Estimated by a model fitted to DFT

According to estimated DFT-r2SCAN, migration of the Cr<sub>C</sub>–V<sub>C</sub> pair in rock-salt TaC in Fm-3m has a migration barrier of 4.13 eV.

At the ML-estimated DFT-HSE06 level, As<sub>i</sub> migration in zircon-type HfSiO<sub>4</sub> in I4<sub>1</sub>/amd (+1 charge state) shows a migration barrier of 0.73 eV.

According to surrogate DFT-r2SCAN, Cd<sub>i</sub> migration in orthorhombic Si<sub>2</sub>N<sub>2</sub>O in Cmc2<sub>1</sub> (+2 charge state) has a migration barrier of 0.71 eV.

According to surrogate DFT-HSE06, migration of the Li<sub>B</sub>–V<sub>B</sub> pair in zinc-blende BAs in F-43m (+1 charge state) has a migration barrier of 3.31 eV.

At the ML-DFT-r2SCAN level, migration of the W<sub>C</sub>–V<sub>C</sub> pair in 3C-SiC in F-43m (neutral) shows a migration barrier of 4.97 eV.

According to surrogate DFT-r2SCAN, N<sub>i</sub> migration in cuprite Cu<sub>2</sub>O in Pn-3m (+1 charge state) has a migration barrier of 1.05 eV.

At the ML-DFT-r2SCAN level, B<sub>i</sub> migration in rock-salt MgO in Fm-3m (+1 charge state) shows a migration barrier of 2.08 eV.

At the ML-DFT-HSE06 level, Ta<sub>i</sub> migration in ordered ferroelectric HfZrO<sub>4</sub> in Pc (+3 charge state) shows a migration barrier of 2.24 eV.

At the estimated DFT-r2SCAN level, Fe<sub>i</sub> migration in polar orthorhombic HfO<sub>2</sub> in Pca2<sub>1</sub> (+3 charge state) shows a migration barrier of 2.63 eV.

At the surrogate DFT-HSE06 level, Nb<sub>i</sub> migration in bulk 2H-WSe<sub>2</sub> in P6<sub>3</sub>/mmc (+3 charge state) shows a migration barrier of 1.59 eV.

At the ML-predicted DFT-r2SCAN level, Sb migration by the interstitial mechanism in LaAlO3 in R-3c (rhombohedral, charge +1) shows a migration barrier of 1.13 eV.

At the ML-estimated DFT-r2SCAN level, migration of the Ti<sub>Zn</sub>–V<sub>Zn</sub> pair in zinc-blende ZnTe in F-43m (-1 charge state) shows a migration barrier of 1.47 eV.

According to ML-predicted DFT-r2SCAN, migration of the N<sub>F</sub>–V<sub>F</sub> pair in orthorhombic YF<sub>3</sub> in Pnma (-1 charge state) has a migration barrier of 0.88 eV.

According to ML-estimated DFT-r2SCAN, Cl<sub>i</sub> migration in bulk 2H-MoS<sub>2</sub> in P6<sub>3</sub>/mmc (+1 charge state) has a migration barrier of 0.69 eV.

According to surrogate DFT-r2SCAN, migration of the Ge<sub>Zn</sub>–V<sub>Zn</sub> pair in zinc-blende ZnSe in F-43m (neutral) has a migration barrier of 1.75 eV.

According to ML-predicted DFT-r2SCAN, migration of the Mn<sub>Si</sub>–V<sub>Si</sub> pair in diamond-cubic Si in Fd-3m (+2 charge state) has a migration barrier of 1.42 eV.

According to surrogate DFT-r2SCAN, Se<sub>i</sub> migration in bixbyite In<sub>2</sub>O<sub>3</sub> in Ia-3 (+6 charge state) has a migration barrier of 2 eV.

At the ML-estimated DFT-r2SCAN level, Br<sub>i</sub> migration in zinc-blende ZnS in F-43m (-1 charge state) shows a migration barrier of 0.6 eV.

According to ML-predicted DFT-r2SCAN, interstitial vanadium diffusion in wurtzite ZnO in P6<sub>3</sub>mc (+1 charge state) has a migration barrier of 1.06 eV.

According to estimated DFT-r2SCAN, Ga<sub>i</sub> migration in rutile TiO<sub>2</sub> in P4<sub>2</sub>/mnm (+1 charge state) has a migration barrier of 0.89 eV.

At the surrogate DFT-r2SCAN level, Ru migration by the interstitial mechanism in GaP in F-43m (zinc-blende, charge +4) shows a migration barrier of 1.91 eV.

At the ML-DFT-HSE06 level, S migration by the vacancy mechanism in Y3Al5O12 in Ia-3d (garnet, on O's site, paired with a vacancy of O, charge +2) shows a migration barrier of 1.88 eV.

According to ML-predicted DFT-r2SCAN, Be<sub>i</sub> migration in fluorite-type CaF<sub>2</sub> in Fm-3m (+2 charge state) has a migration barrier of 0.97 eV.

At the ML-predicted DFT-HSE06 level, Fe<sub>i</sub> migration in tetragonal ZrO<sub>2</sub> in P4<sub>2</sub>/nmc (neutral) shows a migration barrier of 1.45 eV.

At the surrogate DFT-r2SCAN level, Al<sub>i</sub> migration in β-Ga<sub>2</sub>O<sub>3</sub> in C2/m (+1 charge state) shows a migration barrier of 1.33 eV.

According to ML-estimated DFT-r2SCAN, Zn<sub>i</sub> migration in zircon-type ZrSiO<sub>4</sub> in I4<sub>1</sub>/amd (+2 charge state) has a migration barrier of 0.12 eV.

At the ML-DFT-r2SCAN level, Pd<sub>i</sub> migration in rhombohedral LiTaO<sub>3</sub> in R3c (neutral) shows a migration barrier of 0.8 eV.

At the estimated DFT-HSE06 level, W migration by the interstitial mechanism in GeO2 in P3121 (α-quartz, charge +6) shows a migration barrier of 1.65 eV.

At the ML-DFT-r2SCAN level, Sb<sub>i</sub> migration in zinc-blende CdTe in F-43m (+1 charge state) shows a migration barrier of 0.55 eV.

According to estimated DFT-r2SCAN, Ru<sub>i</sub> migration in diamond-cubic Ge in Fd-3m (neutral) has a migration barrier of 0.71 eV.

At the ML-predicted DFT-HSE06 level, H migration by the interstitial mechanism in SiO2 in P3221 (α-quartz, charge +1) shows a migration barrier of 0.6 eV.

At the ML-DFT-HSE06 level, Y migration by the interstitial mechanism in BeO in P63mc (wurtzite, charge +3) shows a migration barrier of 2.01 eV.